Learned estimates of DFT results for materials that may not exist:

| Formula | Space group | Method | αel [Å³ per formula unit] |
|---|---|---|---|
| Ni2FeMgF12 | Pm | ML-r2SCAN+U and HSE06 | 17.9 |
| Tl4SiSnGeS5 | Pna21 | ML-hybrid DFT (HSE06) | 50.0 |
| MnSrO2 | P-421m | ML-hybrid DFT (HSE06) | 7.0 |
| Np(AsO4)F | P21/c | ML-r2SCAN and HSE06 | 11.1 |
| AgAlMg2TeSe3 | Cmcm | ML-DFT (r2SCAN) | 29.7 |
| Sc2Zr3K2O10 | P-1 | ML-hybrid DFT (HSE06) | 26.0 |
| C12H22KF14 | C2 | ML-r2SCAN and r2SCAN+rVV10 | 29.7 |
| Ga2RaGe2O8 | C2/c | ML-DFT (r2SCAN) | 19.2 |
| Sn2Sr3O7 | Cmc21 | ML-DFT (r2SCAN) | 19.7 |
| SnBa4F4 | P42/nmc | ML-r2SCAN and r2SCAN+rVV10 | 34.6 |
| WMo2Se2S4 | P3m1 | ML-hybrid DFT (HSE06) | 32.8 |
| Sb2MgMnO6 | P21/c | ML-hybrid DFT (HSE06) | 15.8 |
| HfCdLi2F8 | I-4 | ML-r2SCAN and r2SCAN+rVV10 | 10.0 |
| B12H22CaO14 | C2 | ML-r2SCAN and r2SCAN+rVV10 | 35.7 |
| GaZn2O2N | P63mc | ML-hybrid DFT (HSE06) | 8.9 |
| TiLaKO4 | P4/nmm | ML-hybrid DFT (HSE06) | 11.8 |